Estimated by a model fitted to DFT

- NiSi2 (Fm-3m), vacancy-mediated As diffusion, fluorite-type, on Ni's site, paired with a vacancy of Ni: ML-estimated r2SCAN migration barrier 3.09 eV
- germanium, Se_Ge–V_Ge pair [0]: ML-predicted r2SCAN kinetic barrier to long-range diffusion 1.48 eV
- Y2O3, diffusing Co interstitials carrying total charge 0, bixbyite: ML-predicted HSE06 diffusion barrier 0.91 eV
- ZrO2 (P21/c), Cd migration by the vacancy mechanism, monoclinic, on Zr's site, paired with a vacancy of Zr, charge -6: ML-r2SCAN energy barrier for diffusion (excluding formation) 2.17 eV
- ZnS (F-43m), F migration by the vacancy mechanism, zinc-blende, on S's site, paired with a vacancy of S, charge +1: surrogate r2SCAN kinetic barrier to long-range diffusion 2.49 eV
- Si (Fd-3m), B(Si) diffusing via V(Si) in charge state -2, diamond-cubic: ML-estimated r2SCAN hopping barrier for long-range diffusion 2.25 eV
- CaF2 (Fm-3m), interstitial Lu diffusion, fluorite-type, charge +3: ML-estimated r2SCAN migration barrier 2.88 eV
- YF3 (Pnma), interstitial Sb atom in charge state +3, orthorhombic: estimated r2SCAN hopping barrier for long-range diffusion 1.75 eV
- zinc-blende InP, 0 state of the Mo interstitial: surrogate r2SCAN migration barrier 1.16 eV
- CdTe (F-43m), Ca atom at an interstitial site with charge +2, zinc-blende: estimated r2SCAN diffusion barrier 0.97 eV
- Y3Al5O12, +1 state of Cl on O moving with a neighbouring V_O, garnet: surrogate HSE06 migration enthalpy 3.71 eV
- HfSiO4 (I41/amd), P_O + V_O complex in charge state +1, zircon-type: surrogate r2SCAN migration barrier 2.44 eV